The numbers that follow are not calculations or measurements: all are machine-learned estimates of what the specified method would give. Some random noise has been added.

Within the estimated HSE06 approximation, the E_bind (neutral defects, positive = bound) for the Ba_{Si}-Nb_{Ge} associate in zinc-blende SiGe (F-43m, alloy in an ordered configuration) takes the value 3.47 eV.
At the estimated HSE06 level, the attachment energy (one extra neutral interstitial joining a neutral cluster, positive if bound) for a complex of one vacancy and three Zn on adjoining lattice sites in diamond cubic elemental silicon after capturing the Ni_i defect is about 1.79 eV.
Within estimated HSE06, the incremental binding energy (separate cluster and interstitial minus the combined complex, all neutral) for a complex of one vacancy and four Ga on adjoining lattice sites in Si-I after capturing one copper atom in an interstitial position comes to 2.24 eV.
The entry for interstitial hydrogen held at a vacancy with two Al on neighbouring lattice sites in α-germanium records the estimated HSE06 sequential binding energy (energy with which the preformed neutral cluster holds one further neutral interstitial) as about 2.2 eV.
For a defect pair of a substitutional vanadium impurity at the silicon site and a substitutional gallium impurity at the silicon site in zinc blende GeSi (F-43m, no. 216, an ordered alloy), the E_bind (neutral pair from neutral constituents, positive means attraction) at the estimated HSE06 level of theory is about 1.2 eV.
Estimated HSE06 puts the binding energy (positive if they attract) (between neutral defects) for a complex of the Li interstitial and the vanadium interstitial in zinc-blende Si0.5Ge0.5 (ordered alloy structure) at about 0.71 eV.
We report the estimated HSE06 association energy for neutral defects (isolated defects minus complex) for Zr on Si's site next to interstitial Ti in diamond cubic Si (Fd-3m) as 1.40 eV.
Note on the bromine-oxygen pair (Br_Ge–O_Si) in zinc blende SiGe (F-43m, an ordered alloy): binding energy (positive if they attract) (between neutral defects) with estimated HSE06 is 2.7 eV.
Property: complex binding energy (positive if bound) for neutral pair from neutral constituents; system: Ru at the Si position adjacent to Re at the Si position in zincblende Si0.5Ge0.5 (ordered mixed crystal); estimated HSE06 value: 0.3 eV.
In this work, the pairing energy (neutral pair from neutral constituents, energy released on pairing) for In on Ge's site next to interstitial C in zinc-blende SiGe (F-43m, an ordered alloy) at the estimated HSE06 level is about 1.42 eV.
Density functional theory with estimated HSE06 puts the binding energy of the complex (neutral defects, positive = bound) for the Zr_Ge–As_Ge pair in Ge at 1.4 eV.
In this work, the E_bind for neutral defects (energy released on pairing) for interstitial B next to interstitial Zn in diamond-cubic Ge (Fd-3m) at the estimated HSE06 level is 2.1 eV.
The predicted pair binding energy for neutral pair from neutral constituents (positive if bound) for a defect pair of a Zr interstitial defect and a Cu interstitial defect in diamond cubic Si, using estimated HSE06, is 0.43 eV.
The binding energy (positive if they attract) (between neutral defects) that estimated HSE06 assigns to the palladium-chlorine pair (Pd_i–Cl_Ge) in diamond-cubic Ge (Fd-3m, #227) is 1.86 eV.
